Estimates for ideal, clean interfaces

Q: What does ML-estimated r²SCAN+rVV10 give for hexagonal NbN(10-11) on a cubic Li2S(111) substrate (remark: this method failed a lab check: work of separation)?
A: The ideal work of separation (W_sep) is 1.2 J/m^2.

Q: What does ML-estimated r²SCAN+rVV10 give for Cmcm Y3Ge4(001) on P63/mmc InSe(0001) (remark: this method failed a lab check: work of separation)?
A: The ideal work of separation (W_sep) is 0.73 J/m^2.

Q: What does ML-estimated r²SCAN+rVV10 give for F-43m BP(100) on I4/mmm Ba2ZrO4(001)?
A: The ideal work of separation (W_sep) is 1.34 J/m^2.

Task: estimate the ML-estimated r²SCAN+rVV10 result for monoclinic Nb2Se(001) on a rhombohedral NaRhO2(10-14) substrate (remark: this method failed a lab check: work of separation).
Answer: ideal work of separation (W_sep) 1.39 J/m^2

Q: What does ML-estimated r²SCAN+rVV10 give for rhombohedral LiPb(01-12) on a monoclinic Ga4GeO8(001) substrate (remark: this method failed a lab check: work of separation)?
A: The ideal work of separation (W_sep) is 1.51 J/m^2.

Task: estimate the ML-estimated r²SCAN+rVV10 result for cubic LaZn(100) on a tetragonal BaTe2(100) substrate (remark: this method failed a lab check: work of separation).
Answer: ideal work of separation (W_sep) 2.25 J/m^2

Task: estimate the ML-estimated r²SCAN+rVV10 result for TiN(001) on Si-ended RuSi(111) (caesium chloride structure) (remark: this method has passed no lab check, and failed one on pairs that react).
Answer: separation work 1.79 J/m^2

Task: estimate the ML-estimated r²SCAN+rVV10 result for face-centered cubic Ni(100) on a tetragonal AlInP2(001) [zincblende (100)] substrate (remark: this method failed a lab check: work of separation).
Answer: ideal work of separation (W_sep) 2.92 J/m^2

Task: estimate the ML-estimated r²SCAN+rVV10 result for Pnma LaYO3(110) on R-3m B6P(0001).
Answer: ideal work of separation (W_sep) 2.75 J/m^2

Q: What does ML-estimated r²SCAN+rVV10 give for bcc Na(100) on a cubic SrCl2(110) substrate (remark: this method failed a lab check: work of separation)?
A: The ideal work of separation (W_sep) is 0.27 J/m^2.

Q: What does ML-estimated r²SCAN+rVV10 give for cubic MgPd(110) on a rutile IrO2(101) substrate?
A: The ideal work of separation (W_sep) is 2.81 J/m^2.

Q: What does ML-estimated r²SCAN+rVV10 give for α-MoB(001) on a tetragonal PtS(100) substrate (remark: this method failed a lab check: work of separation)?
A: The ideal work of separation (W_sep) is 2.19 J/m^2.

Q: What does ML-estimated r²SCAN+rVV10 give for P63/mmc Zr2N2S(0001) on Pmn21 AgCu2PS4(010)?
A: The ideal work of separation (W_sep) is 1.03 J/m^2.

Task: estimate the ML-estimated r²SCAN+rVV10 result for I-4 Zr3Te(101) on P4/mmm MnPt(110).
Answer: ideal work of separation (W_sep) 3.16 J/m^2

Task: estimate the ML-estimated r²SCAN+rVV10 result for P63/mmc NbSe2(0001) on P42/mmc PtS(101) (remark: this method failed a lab check: work of separation).
Answer: ideal work of separation (W_sep) 0.47 J/m^2

Task: estimate the ML-estimated r²SCAN+rVV10 result for P-3m1 HfTe2(0001) on Fd-3m C(110) (remark: this method failed a lab check: work of separation).
Answer: ideal work of separation (W_sep) 0.51 J/m^2

Q: What does ML-estimated r²SCAN+rVV10 give for orthorhombic Nb2C(100) on an α-Ga(001) substrate?
A: The ideal work of separation (W_sep) is 3.41 J/m^2.

Q: What does ML-estimated r²SCAN+rVV10 give for Pm-3m YB6(110) on Pnnm InS(100) (remark: this method failed a lab check: work of separation)?
A: The ideal work of separation (W_sep) is 1.13 J/m^2.

Q: What does ML-estimated r²SCAN+rVV10 give for R-3m PtCoO2(0001) on Pnma PbBr2(100) (remark: this method failed a lab check: work of separation)?
A: The ideal work of separation (W_sep) is 1.68 J/m^2.

Q: What does ML-estimated r²SCAN+rVV10 give for cubic YPt3(100) on a tetragonal BiOF(001) substrate (remark: this method failed a lab check: work of separation)?
A: The ideal work of separation (W_sep) is 1.07 J/m^2.

Q: What does ML-estimated r²SCAN+rVV10 give for L10 MnPt(110) on an orthorhombic Ta3N5(001) substrate (remark: this method failed a lab check: work of separation)?
A: The ideal work of separation (W_sep) is 2.38 J/m^2.

Task: estimate the ML-estimated r²SCAN+rVV10 result for zircon-type YVO4(110) on a tetragonal NaMgAs(001) substrate.
Answer: ideal work of separation (W_sep) 0.45 J/m^2

Task: estimate the ML-estimated r²SCAN+rVV10 result for cubic Fe4N(100) on an α-Li3N(10-10) substrate (remark: this method failed a lab check: work of separation).
Answer: ideal work of separation (W_sep) 2.38 J/m^2

Q: What does ML-estimated r²SCAN+rVV10 give for P63/mmc CuS(0001) on P63mc MoN(11-20)?
A: The ideal work of separation (W_sep) is 2.4 J/m^2.

Q: What does ML-estimated r²SCAN+rVV10 give for orthorhombic RuB2(100) on a cubic YMg(111) substrate?
A: The ideal work of separation (W_sep) is 3.35 J/m^2.

Q: What does ML-estimated r²SCAN+rVV10 give for Pm-3n Mo3Si(110) on P63/mmc Ru(0001)?
A: The ideal work of separation (W_sep) is 4.99 J/m^2.

Q: What does ML-estimated r²SCAN+rVV10 give for cubic CoAl(100) on a cubic HfW2(111) substrate?
A: The ideal work of separation (W_sep) is 5.92 J/m^2.

Q: What does ML-estimated r²SCAN+rVV10 give for monoclinic Nb6C5(110) on a rhombohedral Sb2TeSe2(0001) substrate (remark: this method failed a lab check: work of separation)?
A: The ideal work of separation (W_sep) is 1.69 J/m^2.

Task: estimate the ML-estimated r²SCAN+rVV10 result for fcc Co(111) on a trigonal BaMg2As2(10-11) substrate (remark: this method failed a lab check: work of separation).
Answer: ideal work of separation (W_sep) 1.37 J/m^2

Task: estimate the ML-estimated r²SCAN+rVV10 result for I4/mcm Mo2B(001) on P63/mmc WSe2(0001) (remark: this method failed a lab check: work of separation).
Answer: ideal work of separation (W_sep) 1.49 J/m^2

Q: What does ML-estimated r²SCAN+rVV10 give for tetragonal Cr5B3(101) on a CsCl-type NdHg(100) substrate?
A: The ideal work of separation (W_sep) is 3.73 J/m^2.

Q: What does ML-estimated r²SCAN+rVV10 give for tetragonal SnO2(100) on a rhombohedral GaF3(01-12) substrate?
A: The ideal work of separation (W_sep) is 1.21 J/m^2.